Machine-learning estimates, not calculations

crystal	theory	remark	work of separation [J/m²]
Fm-3m Rh(100) on Fm-3m Pd(111)	ML-estimated r2SCAN+rVV10	-	4.3
cubic GaSb (110)/tetragonal BaZrN₂ (001) junction	ML-estimated r2SCAN+rVV10	-	0.5
tetragonal Nb₅Se₄ (100)/InSe (0001) [P-6m2] junction	ML-estimated r2SCAN+rVV10	this method failed a lab check: work of separation	0.2
Fm-3m ZrN(100) on I4/m Ti4O5(100)	ML-estimated r2SCAN+rVV10	-	1.7
I4/mmm In(101) on P63mc GaN(0001)A	ML-estimated r2SCAN+rVV10	this method failed a lab check: work of separation	2.4
Zr(0001) on LiGaO2(100) (β-NaFeO2 structure)	ML-estimated r2SCAN+rVV10	this method failed a lab check: a work of adhesion's change between two substrates	2.8
cubic MgAg (100)/rhombohedral LiCoO₂ (10-14) junction	ML-estimated r2SCAN+rVV10	this method failed a lab check: work of separation	2
hexagonal Cd (0001)/orthorhombic PdGe (011) junction	ML-estimated r2SCAN+rVV10	-	1.5
cubic Co₂MnAl (100)/cubic Ta (100) junction	ML-estimated r2SCAN+rVV10	-	4.5
Fm-3m Au(100) on P-3m1 MgBe2N2(10-11)	ML-estimated r2SCAN+rVV10	this method failed a lab check: work of separation	1
tetragonal CoPt (001)/orthorhombic RuB₂ (110) junction	ML-estimated r2SCAN+rVV10	-	4.5
TaN (10-11) [P-6m2]/orthorhombic CaNb₂O₆ (100) junction	ML-estimated r2SCAN+rVV10	this method failed a lab check: work of separation	2.5
orthorhombic GeS (001)/trigonal CaMg₂As₂ (0001) junction	ML-estimated r2SCAN+rVV10	-	0.4
I4mm Pb2ZrTiO6(110) [perovskite (100)] on Fm-3m RbF(100)	ML-estimated r2SCAN+rVV10	-	1.6
hexagonal ZrNi₃ (0001)/cubic HfRu (111) junction	ML-estimated r2SCAN+rVV10	-	4.2
monoclinic GaTe (20-1)/cubic GaSb (100) junction	ML-estimated r2SCAN+rVV10	-	0.2